# Neural-network predictions (not simulated directly)

ML-r2SCAN+rVV10 with HSE06 band edges predicts that a HfTe$_3$(001) contact to 4H SiC(0001)B, fit 3 (remark: this method failed a lab check) has an n-type SBH of 2.18 eV. ML-r2SCAN+rVV10 with HSE06 band edges predicts that a Fe$_3$C(010) contact to In$_2$Ge$_2$O$_7$(010) (remark: this method failed a lab check) has an n-type SBH of 0.20 eV. ML-r2SCAN+rVV10 with HSE06 band edges predicts that an AuSn(10$\bar{1}$1) contact to BaO$_2$H$_2$(001) (remark: this method failed a lab check) has an n-type SBH of 3.29 eV. ML-r2SCAN+rVV10 with HSE06 band edges gives an Al(111) contact to KAlF$_4$(001) (remark: this method failed a lab check) an n-type SBH of 5.36 eV. ML-r2SCAN+rVV10 with HSE06 band edges predicts that an Al(110) contact to Sr$_3$SiO$_5$(101) (remark: this method failed a lab check) has an n-type SBH of 1.75 eV. ML-r2SCAN+rVV10 with HSE06 band edges predicts that a ScPt(110) contact to rhombohedral GeTe(11$\bar{2}$0) (remark: this method failed a lab check) has an n-type SBH of 0.53 eV. ML-r2SCAN+rVV10 with HSE06 band edges predicts that Fm-3m Au(111) on P2/c ScTaO4(010) (remark: this method failed a lab check) has an n-type SBH of 2.47 eV. ML-r2SCAN+rVV10 with HSE06 band edges gives a Ti$_5$Si$_4$(001) contact to ZnSe$_2$(100) (remark: this method failed a lab check) an n-type SBH of 1.14 eV. ML-r2SCAN+rVV10 with HSE06 band edges gives Pm-3m NiAl(110) on Fd-3m Si(111) (remark: this method failed a lab check) an n-type SBH of 0.52 eV. ML-r2SCAN+rVV10 with HSE06 band edges predicts that Cmcm Nb2B3(010) on F-43m ThNiSn(110) (remark: this method failed a lab check) has an n-type SBH of -0.02 eV. ML-r2SCAN+rVV10 with HSE06 band edges gives a NdGa$_2$(10$\bar{1}$1) contact to MgGeN$_2$(010) (remark: this method failed a lab check; 4f levels left out) an n-type SBH of 1.74 eV. ML-r2SCAN+rVV10 with HSE06 band edges gives a Rh(110) contact to InSe(0001) (P$\bar{6}$m2) (remark: this method failed a lab check) an n-type SBH of 0.25 eV. ML-r2SCAN+rVV10 with HSE06 band edges gives a LaS(100) contact to rhombohedral GeTe(11$\bar{2}$0) (remark: this method failed a lab check) an n-type SBH of 0.34 eV. ML-r2SCAN+rVV10 with HSE06 band edges predicts that a Ni$_2$B(101) contact to MgTi$_2$S$_5$(110) (Cmcm) (remark: this method failed a lab check) has an n-type SBH of 0.24 eV. ML-r2SCAN+rVV10 with HSE06 band edges predicts that Pm-3n Nb3Sn(110) on Cmcm La3TaO7(001) (remark: this method failed a lab check) has an n-type SBH of 1.04 eV. ML-r2SCAN+rVV10 with HSE06 band edges gives an Ag(111) contact to BaHfN$_2$(001), fit 2 (remark: this method failed a lab check) an n-type SBH of 1.82 eV. ML-r2SCAN+rVV10 with HSE06 band edges predicts that a ScRh$_3$(110) contact to KBr(110), fit 3 (remark: this method failed a lab check) has an n-type SBH of 1.65 eV. ML-r2SCAN+rVV10 with HSE06 band edges gives an Ag(110) contact to MnTe(11$\bar{2}$0) (remark: this method failed a lab check) an n-type SBH of 0.69 eV. ML-r2SCAN+rVV10 with HSE06 band edges gives a MnGa(110) contact to AsS$_2$(100) (remark: this method failed a lab check) an n-type SBH of 0.94 eV. ML-r2SCAN+rVV10 with HSE06 band edges gives an YZn(100) contact to Mg$_2$GeO$_4$(111) (remark: this method failed a lab check) an n-type SBH of 0.61 eV. ML-r2SCAN+rVV10 with HSE06 band edges gives a β-MoTe$_2$(001) contact to InS(100) (remark: this method failed a lab check) an n-type SBH of -0.02 eV. ML-r2SCAN+rVV10 with HSE06 band edges predicts that a Sb$_2$Te(0001) contact to Ba$_3$W$_2$O$_9$(11$\bar{2}$0) (remark: this method failed a lab check) has an n-type SBH of 3.13 eV. ML-r2SCAN+rVV10 with HSE06 band edges gives a Pt$_3$Ge(112) contact to Sr$_2$ZnN$_2$(110) (remark: this method failed a lab check) an n-type SBH of 0.42 eV. ML-r2SCAN+rVV10 with HSE06 band edges predicts that Pm-3m FeRh(110) on Pm-3m SrTiO3(110) (remark: this method failed a lab check) has an n-type SBH of 0.20 eV.